According to ML-r2SCAN+rVV10, the lead (001)/TaN-terminated ditantalum nitride (10−11) interface (remark: this method failed a lab check) has a separation work of 1.3 J m⁻².

According to ML-r2SCAN+rVV10, the aluminum (001)/lanthanum scandate (010) interface (remark: this method failed a lab check) has a separation work of 1.5 J m⁻².

According to ML-r2SCAN+rVV10, the tin (100)/tantalum disilicide (11−21) interface (remark: this method failed a lab check) has a separation work of 1.8 J m⁻².

According to ML-r2SCAN+rVV10, the cobalt aluminide (110)/dimolybdenum nitride (101) interface (remark: this method failed a lab check) has a separation work of 3.5 J m⁻².

According to ML-r2SCAN+rVV10, the titanium aluminide (101)/lithium tantalate (10−10) interface (remark: this method failed a lab check) has a separation work of 1.8 J m⁻².

According to ML-r2SCAN+rVV10, Ti(0001) on MoB2(10−14) (rhombohedral MoB2 structure) (remark: this method failed a lab check) has a separation work of 5.2 J m⁻².

According to ML-r2SCAN+rVV10, Pd(001) on N-ended Ta2N(−12−11) (ε-Fe2N structure) (remark: this method failed a lab check) has a separation work of 4.0 J m⁻².

At the ML-r2SCAN+rVV10 level, the copper (001)/Ti-terminated Ti2SC (0001) interface (remark: this method failed a lab check) shows a separation work of 4.1 J m⁻².

At the ML-r2SCAN+rVV10 level, the gallium (010)/tantalum carbide (110) interface (remark: this method failed a lab check) shows a separation work of 3.1 J m⁻².

At the ML-r2SCAN+rVV10 level, Ce(001) on CaTiO3(001) (orthorhombic perovskite structure) (remark: this method failed a lab check) shows a separation work of 2.0 J m⁻².

At the ML-r2SCAN+rVV10 level, the CuAu (101)/Nb-terminated Nb2AlC (0001) interface (remark: this method failed a lab check) shows a separation work of 4.1 J m⁻².

At the ML-r2SCAN+rVV10 level, the titanium (0001)/ruthenium diboride (210) interface (remark: this method failed a lab check) shows a separation work of 5.2 J m⁻².